crystal	space group	case	method	remark	result
triclinic Tl2SiS3	P-1	Pb at the Tl position, in the growth that favours it most	ML-r2SCAN+rVV10 with HSE06 band edges	further charges may be stable	formation energy with Fermi level in mid gap 0.3 eV
trigonal VCoKCl6	P312	-	ML-r2SCAN+U+rVV10	-	hole mass 10 m_e
rhombohedral Ti4TlS8	R-3m	(0001) surface	ML-RPBE	-	adsorption energy of H by RPBE 0.8 eV
orthorhombic GaPtRh	Pnma	-	ML-r²SCAN	-	formation energy -0.5 eV per atom
monoclinic HgNb3	Pc	neutral missing Hg atom, Hg-rich	ML-r²SCAN	-	formation energy 2.0 eV
orthorhombic nickel(II) metavanadate	Pbam	(0 1 0) surface	ML-r2SCAN+U	-	surface energy 0.5 J/m²
tetragonal Mo4Bi3As3Te8	P-4n2	-	ML-r2SCAN+rVV10	without LO-TO splitting	highest zone-center phonon 277 cm⁻¹
Ti2Cu3/Si(110) Schottky junction	-	-	ML-r2SCAN with HSE06 band edges	this method failed a lab check	electron barrier 0.4 eV
monoclinic Al4SiO8	C2/m	-	ML-HSE06	-	electronic permittivity 2.9
TiPtO4	Cmmm	Al on Ti's site	an ML model of the study of a defect (r2SCAN, against HSE06's band edges, with one trapped carrier's self-interaction removed)	further charges may be stable	defect's formation energy in mid-gap, under the growth that favours it 0.3 eV
β-(Al0.625Ga0.375)2O3/β-(Al0.375Ga0.625)2O3 heterostructure, strained to β-Al0.5In0.5GaO3 (001)	-	-	an ML model of a dielectric-dependent hybrid+SOC	this method failed a lab check	electron barrier from the first layer into the second -0.5 eV
hexagonal TiK2Ge3O9	P63/m	-	ML-r²SCAN	-	static dielectric constant 12